formula  theory  remark  Schottky barrier Φn [eV]
Cu2CdSnS4(001) contacted by Mo(100)  ML-r2SCAN+rVV10 with HSE06 band edges  this method failed a lab check  0.52
Ba2BiSbO6(10-14) contacted by VB2(10-11), lattice match 2  ML-r2SCAN+rVV10 with HSE06 band edges  this method failed a lab check  0.87
InGaO3(11-20) contacted by HoTl(111)  ML-r2SCAN+rVV10 with HSE06 band edges  this method failed a lab check; 4f levels left out  -0.27
RbPrSe2(0001) contacted by Pd(111)  ML-r2SCAN+rVV10 with HSE06 band edges  this method failed a lab check; 4f levels left out  2.48
BiGaO3(100) contacted by Ir(110)  ML-r2SCAN+rVV10 with HSE06 band edges  this method failed a lab check  0.97
Pm-3m MgPd(110) on R-3m KDyS2(10-14)  ML-r2SCAN+rVV10 with HSE06 band edges  this method failed a lab check; 4f levels left out  0.73
I4/mmm TiGa3(001) on R-3c Al2O3(01-12), fit 4  ML-r2SCAN+rVV10 with HSE06 band edges  this method failed a lab check  3.61
CaTe(100) contacted by Nb2B3(010)  ML-r2SCAN+rVV10 with HSE06 band edges  this method failed a lab check  0.23
V2O5(001) contacted by Co2FeGa(100)  ML-r2SCAN+rVV10 with HSE06 band edges  this method failed a lab check  0.30
Ca5P3O12F(0001) contacted by TiN(100)  ML-r2SCAN+rVV10 with HSE06 band edges  this method failed a lab check  2.31
CuRhO2(01-12) contacted by WTe2(001)  ML-r2SCAN+rVV10 with HSE06 band edges  this method failed a lab check  1.29
Pm-3m ScAl3(100) on Fm-3m Cs2ZrCl6(100)  ML-r2SCAN+rVV10 with HSE06 band edges  this method failed a lab check  0.72
Mg4Ta2O9(0001) contacted by NiS(02-21)  ML-r2SCAN+rVV10 with HSE06 band edges  this method failed a lab check  4.30
tetragonal PbTiO3(100) contacted by LuRh2(100)  ML-r2SCAN+rVV10 with HSE06 band edges  this method failed a lab check  0.32
Te3SeO8(001) contacted by LiPd(10-10)  ML-r2SCAN+rVV10 with HSE06 band edges  this method failed a lab check  0.99
P63/mmc Nb2AlC(0001) on P4/nmm PrOI(001), fit 2  ML-r2SCAN+rVV10 with HSE06 band edges  this method failed a lab check; 4f levels left out  1.01
AgCd2GaS4(100) contacted by TaTe4(100)  ML-r2SCAN+rVV10 with HSE06 band edges  this method failed a lab check  0.90
Bi2Te2Se(0001) contacted by NbAs(001)  ML-r2SCAN+rVV10 with HSE06 band edges  this method failed a lab check  -0.64
AgScS2(11-20) [P3m1] contacted by Hf(0001)  ML-r2SCAN+rVV10 with HSE06 band edges  this method failed a lab check  0.43
Li3As(0001) contacted by Sr(0001)  ML-r2SCAN+rVV10 with HSE06 band edges  this method failed a lab check  -0.21
BeSiN2(100) contacted by HfIr3(111)  ML-r2SCAN+rVV10 with HSE06 band edges  this method failed a lab check  3.78
triclinic HfZrO4(001) [baddeleyite (001)] contacted by Al(110)  ML-r2SCAN+rVV10 with HSE06 band edges  this method failed a lab check  0.96
InGaN2(010) [wurtzite (10-10)] contacted by Ag(100)  ML-r2SCAN+rVV10 with HSE06 band edges  this method failed a lab check  0.38
SrO(100) contacted by YRh2(100)  ML-r2SCAN+rVV10 with HSE06 band edges  this method failed a lab check  1.24
BaWO4(001) contacted by CuSe2(010)  ML-r2SCAN+rVV10 with HSE06 band edges  this method failed a lab check  3.37
YCuS2(001) contacted by LuPd(110)  ML-r2SCAN+rVV10 with HSE06 band edges  this method failed a lab check  0.51
BaMoO4(001) contacted by LaMg3(111)  ML-r2SCAN+rVV10 with HSE06 band edges  this method failed a lab check  0.47
I4/mcm Nb5Si3(110) on C2/c CaAl4O7(100)  ML-r2SCAN+rVV10 with HSE06 band edges  this method failed a lab check  1.14
Fm-3m Ag(110) on P6322 SrTa4O11(11-20)  ML-r2SCAN+rVV10 with HSE06 band edges  this method failed a lab check  1.34
CoF2(110) contacted by PdCu3(100)  ML-r2SCAN+rVV10 with HSE06 band edges  this method failed a lab check  2.66
Sr3V2O8(0001) contacted by TmMg(111)  ML-r2SCAN+rVV10 with HSE06 band edges  this method failed a lab check; 4f levels left out  0.41
LiH(100) contacted by PtSe2(0001), lattice match 2  ML-r2SCAN+rVV10 with HSE06 band edges  this method failed a lab check  3.36